# ML estimates for materials that may not exist (not calculations)

Within ML-r²SCAN, amorphous Si76Ti14Al10 oxynitride with 20% N (remark: a learned potential made the glass) is found to have a formation energy of -2.51 eV/atom. Within ML-r²SCAN, a (100)-oriented Dy$_{4}$SbTe$_{3}$ surface (I4/mmm, no. 139) is found to have an adsorption energy of NH3 by r2SCAN of -0.91 eV.